These calculated values have been blurred a little, so none is exact.

The approximate HSE06 hybrid DFT data give the (-/0) charge transition level above the VBM for the Al_C-O_C associate in diamond (carbon) as 3.01 eV.
For reference, the approximate HSE06 hybrid DFT migration barrier along [1 -1 0] for interstitial N (Nᵢ) diffusion in rutile tin(IV) oxide (q = +1, unpaired electrons: 2) (remark: If the spin changes on the way, to 0 unpaired electrons, the barrier in r2SCAN could be as low as 1.06 eV; If the spin changes on the way, to 0 unpaired electrons, the barrier in HSE06 could be as low as 1.03 eV) is 2.06 eV.
Here the (3-/-) charge transition level above the VBM for the Ga_Zr-Ta_Zr associate in monoclinic zirconium(IV) oxide (remark: some electrons of Ga_Zr–Ta_Zr(-3) may be the host's own) is given by approximate r2SCAN meta-GGA as about 5.02 eV.
Turning to Pm-3m ScAl3(100) on Pm-3m VTc(110), the approximate r²SCAN+rVV10 work of separation (WoS) amounts to about 3.57 J m-2.
For reference, the approximate HSE06 hybrid DFT (-/0) charge transition level above the VBM for the Bi_Si-Cᵢ associate in diamond cubic elemental silicon (remark: the host may rearrange around Bi_Si–C_i(0); the host may rearrange around Bi_Si–C_i(-1)) is about 1.08 eV.
Next is the C_O-Ta_Hf associate in hafnium zirconate (HfZrO₄) (Pc, atomically ordered alloy), where approximate r2SCAN meta-GGA puts the metastable (2+/3+) charge transition level above the VBM at about 2.11 eV.
For migration of the W_Ge–V_Ge pair in rutile germanium(IV) oxide (q = -2), the approximate HSE06 hybrid DFT highest saddle-point energy for solute jumps is 3.83 eV.
Within approximate HSE06 hybrid DFT, the metastable (2-/-) charge transition level below the CBM for the Sn_Hf-Sn_Hf associate in monoclinic hafnium(IV) oxide comes to about 1.2 eV.
Question: For F on O's site next to N on O's site in rhombohedral LaAlO3 (R-3c), what is the pair binding energy (isolated defects minus complex) for neutral defects in approximate HSE06 hybrid DFT? Answer: 3.7 eV.
Question: For Fe in place of Al, Ga or In at the interface of In0.5Al0.5P on In0.5Ga0.5P(001) (1.55×10¹⁴ per cm²), what is the interfacial segregation energy relative to bulk In₀.₅Al₀.₅P in approximate HSE06 hybrid DFT? Answer: about -0.08 eV.
